Surrogate-model predictions

surrogate HSE06 hybrid DFT run on garnet Y3Al5O12, interstitial vanadium diffusion, q = +3 finished: migration barrier = 1.08 eV
ML-r2SCAN meta-GGA run on wurtzite BeO, V_Be-mediated Y_Be diffusion, q = -1 finished: migration barrier = 2.51 eV
ML-predicted HSE06 hybrid DFT run on tetragonal SnO, W_i diffusion, q = +1 finished: migration barrier = 1.17 eV
ML-predicted HSE06 hybrid DFT run on GeO2 (P42/mnm), B migration by the interstitial mechanism, rutile, charge -1 finished: migration barrier = 1.59 eV
surrogate HSE06 hybrid DFT run on GaN, Ti_i diffusion, q = +4 finished: migration barrier = 1.83 eV
estimated r2SCAN meta-GGA run on Au, V_Au-mediated Se_Au diffusion finished: migration barrier = 0.45 eV
estimated r2SCAN meta-GGA run on 4H-SiC, Hf_i diffusion, q = +1 finished: migration barrier = 2.13 eV
ML-r2SCAN meta-GGA run on GaSb, Sc_i diffusion, q = +1 finished: migration barrier = 1.27 eV
ML-predicted HSE06 hybrid DFT run on corundum Al2O3, Nb_i diffusion, q = +5 finished: migration barrier = 4.68 eV
ML-r2SCAN meta-GGA run on orthorhombic Si2N2O, Pt_i diffusion, q = +2 finished: migration barrier = 0.82 eV
estimated r2SCAN meta-GGA run on YOF (R-3m), Ar migration by the interstitial mechanism, rhombohedral, charge 0 finished: migration barrier = 1.22 eV
ML-estimated r2SCAN meta-GGA run on ZnSe (F-43m), La migration by the interstitial mechanism, zinc-blende, charge +3 finished: migration barrier = 1.32 eV
ML-HSE06 hybrid DFT run on bixbyite Sc2O3, S_i diffusion, q = -2 finished: migration barrier = 1.83 eV
estimated r2SCAN meta-GGA run on rutile SnO2, Ga_i diffusion, q = +1 finished: migration barrier = 0.6 eV
surrogate r2SCAN meta-GGA run on HfO2 (Pca21), Te migration by the interstitial mechanism, polar orthorhombic, charge +6 finished: migration barrier = 2.79 eV
ML-predicted r2SCAN meta-GGA run on SiGe (F-43m), Ni migration by the interstitial mechanism, ordered zinc-blende, charge +1 finished: migration barrier = 0.31 eV
ML-r2SCAN meta-GGA run on LiTaO3 (R3c), S migration by the interstitial mechanism, rhombohedral, charge +2 finished: migration barrier = 1.38 eV
ML-estimated HSE06 hybrid DFT run on anatase TiO2, Cr_i diffusion, q = +2 finished: migration barrier = 1.1 eV
estimated HSE06 hybrid DFT run on zinc blende BN, Cu_i diffusion, q = 0 finished: migration barrier = 0.58 eV
estimated r2SCAN meta-GGA run on CdTe, V_Cd-mediated Si_Cd diffusion, q = 0 finished: migration barrier = 1.91 eV
ML-HSE06 hybrid DFT run on ZnO, Se_i diffusion, q = 0 finished: migration barrier = 0.92 eV
estimated HSE06 hybrid DFT run on ordered zinc blende InGaAs2, Mo_i diffusion, q = 0 finished: migration barrier = 0.82 eV
surrogate r2SCAN meta-GGA run on ZnTe, V_Zn-mediated Ge_Zn diffusion, q = 0 finished: migration barrier = 1.72 eV
ML-predicted r2SCAN meta-GGA run on AlAs, S_i diffusion, q = -2 finished: migration barrier = 1.34 eV
ML-r2SCAN meta-GGA run on monoclinic ZrO2, V_O-mediated C_O diffusion, q = +2 finished: migration barrier = 2.25 eV
ML-estimated r2SCAN meta-GGA run on GaP, Ni_i diffusion, q = +2 finished: migration barrier = 0.85 eV
ML-r2SCAN meta-GGA run on bixbyite In2O3, V_In-mediated P_In diffusion, q = -1 finished: migration barrier = 2.66 eV
ML-r2SCAN meta-GGA run on MgO, V_Mg-mediated Nb_Mg diffusion, q = 0 finished: migration barrier = 3.24 eV
estimated r2SCAN meta-GGA run on zinc blende BAs, Ru_i diffusion, q = +1 finished: migration barrier = 1.88 eV
ML-r2SCAN meta-GGA run on InGaZnO4 (P2/m), Pt migration by the interstitial mechanism, ordered crystalline, charge 0 finished: migration barrier = 0.99 eV
ML-estimated r2SCAN meta-GGA run on Ge (Fd-3m), Sn migration by the vacancy mechanism, diamond-cubic, on Ge's site, paired with a vacancy of Ge, charge -2 finished: migration barrier = 1.14 eV
ML-r2SCAN meta-GGA run on InP (F-43m), Pt migration by the interstitial mechanism, zinc-blende, charge +2 finished: migration barrier = 1.12 eV